Machine-learning estimates, not calculations

* film of orthorhombic PtGe2(010) on cubic GaAs(110): surrogate r2SCAN+rVV10 (remark: this method failed a lab check: work of separation) work of separation 1.5 J/m²
* film of hexagonal ZrTe(10-10) on tetragonal Ni3P(100): surrogate r2SCAN+rVV10 work of separation 1.5 J/m²
* film of cubic BeTe(110) on orthorhombic SrBi2Ta2O9(100): surrogate r2SCAN+rVV10 work of separation 1 J/m²
* Be(0001) on KCl(001) (rock salt structure): surrogate r2SCAN+rVV10 (remark: this method failed a lab check: a work of adhesion's change between two substrates) work of separation 0.3 J/m²
* film of cubic HfN(100) on cubic K2O(111): surrogate r2SCAN+rVV10 (remark: this method failed a lab check: work of separation) work of separation 0.3 J/m²
* film of cubic Rh(100) on hexagonal LaGa2(0001): surrogate r2SCAN+rVV10 work of separation 4.2 J/m²
* R-3m SrSn2As2(0001) on R-3m CaCN2(01-12): surrogate r2SCAN+rVV10 (remark: this method failed a lab check: work of separation) work of separation 0.3 J/m²
* film of tetragonal In(101) on monoclinic HfZrO4(10-2) [ferroelectric hafnia (210)]: surrogate r2SCAN+rVV10 (remark: this method failed a lab check: work of separation) work of separation 0.8 J/m²
* R-3m Bi2Te3(0001) on P63/mmc GaSe(0001): surrogate r2SCAN+rVV10 work of separation 0.2 J/m²
* film of tetragonal SrGa4(101) on hexagonal TiB2(0001): surrogate r2SCAN+rVV10 work of separation 3.9 J/m²
* film of rhombohedral SrSn2As2(0001) on cubic HoTe(100): surrogate r2SCAN+rVV10 work of separation 0.7 J/m²
* film of orthorhombic LaGaO3(110) on rhombohedral La4Ti3O12(0001): surrogate r2SCAN+rVV10 work of separation 1.5 J/m²
* film of hexagonal Tl(0001) on cubic Co(110): surrogate r2SCAN+rVV10 work of separation 2.1 J/m²
* film of orthorhombic BaPd(010) on hexagonal V2AlC(0001): surrogate r2SCAN+rVV10 work of separation 1.7 J/m²
* P4/mmm FePt(101) on F-43m InP(111)B: surrogate r2SCAN+rVV10 (remark: this method failed a lab check: work of separation) work of separation 2.5 J/m²
* film of hexagonal NiSb(10-11) on hexagonal Re(0001): surrogate r2SCAN+rVV10 work of separation 3.2 J/m²